Task: estimate the ML-r²SCAN+SOC result for trigonal FrBa₂CuH₈ (space group P3̄m1).
Answer: coefficient α of the linear-in-k spin splitting in the conduction band 0.0000 eV Å

Task: estimate the ML-r²SCAN+SOC result for monoclinic Bi₄B₆S₁₅ (space group C2/c).
Answer: coefficient α of the linear-in-k spin splitting in the conduction band 0.0000 eV Å

Task: estimate the ML-r²SCAN+SOC result for monoclinic scandium sesquichloride (space group C2/m).
Answer: coefficient α of the linear-in-k spin splitting in the conduction band 0.0000 eV Å

Q: What does ML-r²SCAN+SOC give for K2BaCr2O8 (space group R-3m)?
A: The coefficient α of the linear-in-k spin splitting in the conduction band is 0.0000 eV Å.

Q: What does ML-r²SCAN+SOC give for triclinic ZnIn₂S₂Se₂ (space group P1)?
A: The coefficient α of the linear-in-k spin splitting in the conduction band is 0.1208 eV Å.

Q: What does ML-r²SCAN+SOC give for orthorhombic ruthenium diarsenide (space group Pnnm)?
A: The coefficient α of the linear-in-k spin splitting in the conduction band is 0.0000 eV Å.

Q: What does ML-r²SCAN+SOC give for YHCl2 (space group P21/m)?
A: The coefficient α of the linear-in-k spin splitting in the conduction band is 0.0000 eV Å.

Task: estimate the ML-r²SCAN+SOC result for monoclinic yttrium chloride (space group C2/m).
Answer: coefficient α of the linear-in-k spin splitting in the conduction band 0.0000 eV Å

Q: What does ML-r²SCAN+SOC give for orthorhombic Cs₂NaLuAs₂ (space group Ibam)?
A: The coefficient α of the linear-in-k spin splitting in the conduction band is 0.0000 eV Å.

Q: What does ML-r²SCAN+SOC give for triclinic C₁₂H₁₅ClI₂O₂S (space group P1̄)?
A: The coefficient α of the linear-in-k spin splitting in the conduction band is 0.0000 eV Å.

Q: What does ML-r²SCAN+SOC give for cubic Fr₂LiLaBr₆ (space group Fm3̄m)?
A: The coefficient α of the linear-in-k spin splitting in the conduction band is 0.0000 eV Å.

Task: estimate the ML-r²SCAN+SOC result for monoclinic RbSbOS₂ (space group P2₁/m).
Answer: coefficient α of the linear-in-k spin splitting in the conduction band 0.0000 eV Å

Q: What does ML-r²SCAN+SOC give for hexagonal CeNH (space group P6₃/mmc)?
A: The coefficient α of the linear-in-k spin splitting in the conduction band is 0.0000 eV Å.

Task: estimate the ML-r²SCAN+SOC result for triclinic Sr₃As₄O₁₃ (space group P1̄).
Answer: coefficient α of the linear-in-k spin splitting in the conduction band 0.0000 eV Å

Task: estimate the ML-r²SCAN+SOC result for monoclinic AlGeSe₃ (space group C2/m).
Answer: coefficient α of the linear-in-k spin splitting in the conduction band 0.0000 eV Å

Task: estimate the ML-r²SCAN+SOC result for KH3F4 (space group R-3c).
Answer: coefficient α of the linear-in-k spin splitting in the conduction band 0.0000 eV Å

Q: What does ML-r²SCAN+SOC give for cubic rubidium hexafluoroantimonate (space group Fm3̄m)?
A: The coefficient α of the linear-in-k spin splitting in the conduction band is 0.0000 eV Å.

Q: What does ML-r²SCAN+SOC give for orthorhombic MgPa₂O₆ (space group Pnnm)?
A: The coefficient α of the linear-in-k spin splitting in the conduction band is 0.0000 eV Å.

Q: What does ML-r²SCAN+SOC give for rhombohedral Cs₆PbCl₈ (space group R3̄)?
A: The coefficient α of the linear-in-k spin splitting in the conduction band is 0.0000 eV Å.

Task: estimate the ML-r²SCAN+SOC result for tetragonal KRbLa₁₂Gd₃OsO₂₅ (space group P4/nmm).
Answer: coefficient α of the linear-in-k spin splitting in the conduction band 0.0000 eV Å

Task: estimate the ML-r²SCAN+SOC result for trigonal Fr₃Rb₂NiTe₂O₁₀ (space group P3̄m1).
Answer: coefficient α of the linear-in-k spin splitting in the conduction band 0.0000 eV Å

Task: estimate the ML-r²SCAN+SOC result for orthorhombic ordered RbI₀.₈Cl₀.₂ (space group Immm).
Answer: coefficient α of the linear-in-k spin splitting in the conduction band 0.0000 eV Å

Task: estimate the ML-r²SCAN+SOC result for Ba2LuInTe4 (space group P2/m).
Answer: coefficient α of the linear-in-k spin splitting in the conduction band 0.0000 eV Å

Q: What does ML-r²SCAN+SOC give for tetragonal Ba₄SiP₄ (space group P4₂/nmc)?
A: The coefficient α of the linear-in-k spin splitting in the conduction band is 0.0000 eV Å.